Calculated results with some random noise added

approximate HSE06 run on tetragonal rutile SnO2, pair made of substitutional F on the O site and substitutional F on the O site finished: pairing energy (F_{O}^1+ + F_{O}^1+ -> (F_{O}–F_{O})^2+, energy cost of separating the pair) = -0.51 eV
approximate HSE06 run on monoclinic HfO2, interstitial Cu finished: triple donor level (3+/2+) above Ev = 0.66 eV
approximate HSE06 run on GaN, pair made of substitutional B on the Ga site and the Ga vacancy (remark: B_Ga–v_Ga can rearrange into a lower defect) finished: acceptor level (0/1-) above Ev = 1.49 eV
approximate HSE06 run on 4H-SiC, pair made of C on the Si site and substitutional O on the C site finished: pairing energy (C_{Si}^0 + O_{C}^0 -> (C_{Si}–O_{C})^0, energy cost of separating the pair) = 1.58 eV
approximate HSE06 run on zinc-blende GaAs (F-43m), Mg on Ga's site next to Se on As's site finished: pairing energy (Fermi energy at the valence band edge, energy cost of separating the pair) = 0.85 eV
approximate HSE06 run on BN (F-43m), pair made of substitutional Si on the B site and the B vacancy finished: double acceptor level (1-/2-) above Ev = 3.22 eV
approximate r2SCAN run on bixbyite Y2O3, F–vacancy pair moving on the O sublattice, q=+1 finished: three-dimensional migration energy = 2.23 eV
approximate HSE06 run on HfZrO4 (Pc), pair made of the O vacancy and interstitial H, alloy in an ordered configuration finished: pairing energy (V_{O}^1- + H_{i}^1- -> (V_{O}–H_{i})^2-, energy cost of separating the pair) = 0.55 eV
approximate r2SCAN run on monoclinic ZrO2, interstitial Si (Si_{i}) diffusion, q=+4 finished: ΔEm for migration in the (1 0 0) plane = 2.04 eV
approximate HSE06 run on Si, pair made of Au on a lattice site and Se on a lattice site finished: pairing energy (Fermi energy at mid-gap, energy cost of separating the pair) = 1.53 eV
approximate HSE06 run on AlN, pair made of substitutional C on the N site and substitutional Zn on the Al site finished: pairing energy (C_{N}^0 + Zn_{Al}^1- -> (C_{N}–Zn_{Al})^1-, energy cost of separating the pair) = 0.07 eV
approximate HSE06 run on InGaZnO4 (P2/m), pair made of substitutional Al on the Ga site and the Zn vacancy, alloy in an ordered configuration (remark: the host may rearrange around Al_Ga–v_Zn(+1); a lower state of Al_Ga–v_Zn(+1) may be missing; Al_Ga–v_Zn can rearrange into a lower defect) finished: transition level (1+/2-) above Ev = 0.24 eV
approximate HSE06 run on diamond (C), pair made of Be on a lattice site and Ge on a lattice site (remark: at or just beyond a band edge in HSE06) finished: donor level (1+/0) above Ev = 0.36 eV
approximate HSE06 run on monoclinic Ga2O3, pair made of substitutional Li on the Ga site and substitutional S on the O site finished: pairing energy (neutral defects, energy cost of separating the pair) = 2.79 eV
approximate HSE06 run on beta-Si3N4, pair made of interstitial H and interstitial H finished: transition level (0/2-) below Ec = 1.09 eV